formula  space group  case  functional  remark  ionization potential [eV]
SrCa2WO6  R-3  (01-12) surface, from the bulk band edges  ML-r2SCAN  -  4.88
LiTaUO6  #113  (111) surface plane, from the bulk band edges  ML-r2SCAN  -  7.42
LaCuTe2  #10  (21-1) surface plane, from the bulk band edges  ML-r²SCAN+rVV10  -  4.70
Si3N4  #220  (100) surface plane, from the bulk band edges  ML-HSE06  -  7.77
Rb2AgDyI6  #225  (110) surface plane, from the bulk band edges  ML-HSE06  4f levels left out  6.66
AgCd2AlO4  #121  (001) surface plane, from the bulk band edges  ML-r2SCAN  -  5.02
Lu2Te2(Te2)  #12  (11-1) surface plane, from the bulk band edges  ML-r2SCAN  -  5.28
Ac3AsSiS7  #173  (10-10) surface plane, from the bulk band edges  ML-HSE06  -  5.39
Ba2Zr7O16  #148  (11-23) surface plane, from the bulk band edges  ML-HSE06  -  7.14
BaTa2O6  #162  (10-11) surface plane, from the bulk band edges  ML-HSE06  -  8.27
CsGdSe2  #166  (11-20) surface plane, from the bulk band edges  ML-r²SCAN+rVV10  -  4.50
TbAgTe2  P-421m  (001) surface, from the bulk band edges  ML-r²SCAN+rVV10  4f levels left out  5.00
BiMoO4Br  #12  (20-1) surface plane, from the bulk band edges  ML-r2SCAN  -  7.34
ordered NaHf0.5Zr0.5Ag3S4  #15  (001) surface plane, from the bulk band edges  ML-r²SCAN+rVV10  -  4.57
FeSeF7  #164  (10-11) surface plane, from the bulk band edges  ML-r2SCAN  -  9.22
Pb5Hf4S13  #139  (100) surface plane, from the bulk band edges  ML-r²SCAN+rVV10  -  5.26
Sr3NiO4  R-3c  (11-20) surface, from the bulk band edges  ML-r²SCAN+U  -  3.25
gamma-LiV2O5  -  (210) surface plane, from the bulk band edges  ML-HSE06  -  7.20
Li3SrMnN3  #148  (0001) surface plane, from the bulk band edges  ML-HSE06  -  3.13
Ba3Sb2  #206  (211) surface plane, from the bulk band edges  ML-HSE06  -  3.35
Bi2SnS4  #62  (001) surface plane, from the bulk band edges  ML-r²SCAN+rVV10  -  5.63
Sr3Al3Pt2SbO14  #150  (10-10) surface plane, from the bulk band edges  ML-r2SCAN  -  6.19
Cu(NO3)2·2H2O  #14  (111) surface plane, from the bulk band edges  ML-HSE06  -  8.62
Ac4PdO7  #12  (10-1) surface plane, from the bulk band edges  ML-r2SCAN  -  4.24